Estimates from a network trained on simulations for real and hypothetical materials:

At the ML-r2SCAN meta-GGA level, BaLa2MgO5 (space group P-1) shows an electronic permittivity of 4.2. According to ML-r²SCAN+rVV10, amorphous Si69Mo31 oxide (remark: a learned potential made the glass) has a density of 3.0 g/cm³. At the ML-HSE06 hybrid DFT level, Na₂OsCl₆ (space group R-3) shows an electronic permittivity of 3.3. At the ML-r²SCAN+rVV10 level, amorphous Al₀.₆₃Zr₀.₁₈Hf₀.₁₅Y₀.₀₄O₁.₁₇N₀.₃₃ (remark: a learned potential made the glass) shows a density of 4.9 g/cm³. At the ML-r2SCAN meta-GGA level, amorphous H34Te47Si12O7 at 2.336 g/cm³ (remark: a learned potential made the glass) shows a static dielectric constant of 16. At the ML-r²SCAN+rVV10 level, Ca(111) on a TiO2-ended BaTiO₃(001) substrate (remark: this method failed a lab check) shows a work of separation of 2.5 J/m². At the ML-r2SCAN meta-GGA level, an amorphous SiO₂/HfO₂ gate stack with 75% Sm–25% Al oxide dipole layer (remark: a learned potential made the glass; this method failed a lab check; the HfO2 is largely crystalline) shows a threshold shift of -0.39 V. At the ML-r2SCAN meta-GGA level, amorphous ZrO₂ covered by largely disordered Ca₃Ir, with 7 interfacial O atoms per nm² (remark: a learned potential made the glass; this method failed a lab check) shows an effective work function of 3.5 eV.